Machine-learning estimates for known or invented materials:

| crystal | symmetry | method | ΔE to next CB [eV] |
|---|---|---|---|
| Rb2IrH4 | P42/mnm | ML-r2SCAN+rVV10 | 0.11 |
| C<sub>7</sub>H<sub>8</sub>N<sub>2</sub>O<sub>2</sub> | P-1, no. 2 | ML-r2SCAN+rVV10 | 0.09 |
| CsK2LiH4 | Cmcm | ML-r2SCAN meta-GGA | 0.14 |
| CuIn<sub>2</sub>O<sub>4</sub> | P2<sub>1</sub>/m, no. 11 | ML-r2SCAN meta-GGA | 0.42 |
| Li2Ba2SbP | P-6m2 | ML-r2SCAN+rVV10 | 0.42 |
| C18H18N2O6 | P-1 | ML-r2SCAN+rVV10 | 0.13 |
| NdCoSeO6 | P-31c | ML-r2SCAN+U | 0.00 |
| Li<sub>2</sub>CdS<sub>2</sub> | Ibam, no. 72 | ML-r2SCAN+rVV10 | 0.94 |
| Al<sub>2</sub>(CN<sub>2</sub>)<sub>3</sub> | R-3c, no. 167 | ML-r2SCAN meta-GGA | 0.66 |
| SrIn<sub>2</sub>(As<sub>2</sub>O<sub>7</sub>)<sub>2</sub> | C2/c, no. 15 | ML-r2SCAN meta-GGA | 1.22 |
| La<sub>3</sub>Al<sub>2</sub>V<sub>3</sub>Cd<sub>2</sub>O<sub>17</sub> | Cc, no. 9 | ML-r2SCAN meta-GGA | 0.02 |
| Ca3Bi2TeO9 | P4/mcc | ML-r2SCAN meta-GGA | 0.19 |